However they are worded, all statements below give machine-learned estimates of the named method's results, not calculations or measurements. Some random noise has been added.

Estimated interfacial segregation energy for the S_Si substitutional defect placed at the Zr3Au-on-Si(110) interface (remark: an idealized interface) (ML-predicted DFT (r2SCAN)): -2.5 eV.
ML-predicted DFT (r2SCAN) predicts the interfacial dopant segregation energy for interstitial niobium at the plane of contact between Pt3In and Si(110) (remark: an idealized interface) to be about -2.4 eV.
The ML-predicted DFT (r2SCAN) value of the best-site segregation energy (interface minus semiconductor interior) for the RhSi (FeSi type)/Si(100) interface with an extra hydrogen atom between lattice sites (remark: an idealized interface) is -0.93 eV.
Based on ML-predicted DFT (r2SCAN), the interfacial dopant segregation energy for interstitial copper where HfIr3 meets SiGe(110) (remark: an idealized interface) is estimated at about -1.66 eV.
For the Ag_i defect in the interfacial region of TaPt2/Si(100) (remark: an idealized interface), we find the ML-predicted DFT (r2SCAN) bulk-to-interface transfer energy (dopant energy at the best interface site minus that in the semiconductor) to be -2.2 eV.
